Estimates for ideal, clean interfaces

cubic Cu3Au(110)/trigonal Ag2BaS2(0001); surrogate r2SCAN+rVV10 (remark: this method failed a lab check: work of separation); interfacial work of separation 1.8 J m-2
R-3m KLaO2(0001) on R-3m Th3N4(0001); surrogate r2SCAN+rVV10; interfacial work of separation 0.3 J m-2
P4/mmm FePt(100) on Pm-3m TiRe(110); surrogate r2SCAN+rVV10; interfacial work of separation 4.7 J m-2
P63/mmc Zr(10-10) on R-3m PtCoO2(01-12); surrogate r2SCAN+rVV10; interfacial work of separation 4.4 J m-2
B35 CoSn(10-10)/orthorhombic Bi2GeO5(110); surrogate r2SCAN+rVV10 (remark: this method failed a lab check: work of separation); interfacial work of separation 1.4 J m-2
cubic YZn(110)/orthorhombic HfSi(210); surrogate r2SCAN+rVV10; interfacial work of separation 2.5 J m-2
tetragonal ZnGa2Te4(100)/tetragonal Ba2SnO4(001); surrogate r2SCAN+rVV10; interfacial work of separation 0.3 J m-2
monoclinic CoGe(100)/tetragonal TeO2(100); surrogate r2SCAN+rVV10 (remark: this method failed a lab check: work of separation); interfacial work of separation 1.1 J m-2
Ibam SiSe2(010) on F-43m CuI(110); surrogate r2SCAN+rVV10; interfacial work of separation 0.2 J m-2
hexagonal GaS(0001)/cubic MgS(100); surrogate r2SCAN+rVV10; interfacial work of separation 0.3 J m-2
tetragonal TiAl3(112)/cubic TbHg(100); surrogate r2SCAN+rVV10; interfacial work of separation 2.7 J m-2
CsCl-type TiTc(100)/TiSi2(111) [Fddd]; surrogate r2SCAN+rVV10; interfacial work of separation 4.8 J m-2
cubic NbO(100)/face-centered cubic Rh(100); surrogate r2SCAN+rVV10; interfacial work of separation 5.3 J m-2
I4/mcm Cr5B3(001) on P-31m PbSb2O6(10-12); surrogate r2SCAN+rVV10 (remark: this method failed a lab check: work of separation); interfacial work of separation 3.8 J m-2
Im-3m Mo(100) on Fm-3m RbF(100); surrogate r2SCAN+rVV10 (remark: this method failed a lab check: work of separation); interfacial work of separation 0.5 J m-2
body-centered cubic Mo(110)/rhombohedral CaPtF6(12-32); surrogate r2SCAN+rVV10 (remark: this method failed a lab check: work of separation); interfacial work of separation 3.2 J m-2
B1 NdTe(100)/chalcopyrite AgGaTe2(110); surrogate r2SCAN+rVV10 (remark: this method failed a lab check: work of separation); interfacial work of separation 0.8 J m-2
C-terminated antiperovskite-type Ti3AlC(001)/Na(110) interface; surrogate r2SCAN+rVV10 (remark: this method has passed no lab check, and failed one on pairs that react); interfacial work of separation 0.9 J m-2
orthorhombic V2B3(010)/monoclinic As2Se3(010); surrogate r2SCAN+rVV10 (remark: this method failed a lab check: work of separation); interfacial work of separation 2.5 J m-2
L12 Ni3Si(100)/cubic Cs2SnCl6(100); surrogate r2SCAN+rVV10 (remark: this method failed a lab check: work of separation); interfacial work of separation 0.4 J m-2
hexagonal Dy(10-10)/tetragonal Nb3Si(100); surrogate r2SCAN+rVV10; interfacial work of separation 3.1 J m-2
cubic Laves phase YRh2(111)/rhombohedral Y2C(0001); surrogate r2SCAN+rVV10; interfacial work of separation 2.4 J m-2
cubic LaCd(111)/ε-Ni3N(0001); surrogate r2SCAN+rVV10; interfacial work of separation 3.1 J m-2
C49 ZrSi2(010)/rhombohedral Sb2Te2Se(0001); surrogate r2SCAN+rVV10 (remark: this method failed a lab check: work of separation); interfacial work of separation 1.6 J m-2
Fm-3m Na2S(111) on F-43m GaAs(111)A; surrogate r2SCAN+rVV10; interfacial work of separation 0.5 J m-2
tetragonal CoSn2(100)/body-centered cubic Ta(110); surrogate r2SCAN+rVV10; interfacial work of separation 2.8 J m-2
cubic TiC(100)/tetragonal MgSiAs2(001); surrogate r2SCAN+rVV10 (remark: this method failed a lab check: work of separation); interfacial work of separation 1.3 J m-2
cubic perovskite-type KTaO3(110)/Rh(001) interface; surrogate r2SCAN+rVV10 (remark: this method failed a lab check: a work of adhesion's change between two substrates); interfacial work of separation 1.3 J m-2
R-3m Y2C(0001) on Pnma ZrGe(110); surrogate r2SCAN+rVV10; interfacial work of separation 2.1 J m-2
chalcopyrite AgGaTe2(101)/tetragonal LuVO4(100); surrogate r2SCAN+rVV10; interfacial work of separation 0.3 J m-2
tetragonal KAlF4(001)/α-GaGeTe(0001); surrogate r2SCAN+rVV10; interfacial work of separation 0.1 J m-2
F-43m InAs(110) on Fd-3m La2Zr2O7(110); surrogate r2SCAN+rVV10; interfacial work of separation 0.5 J m-2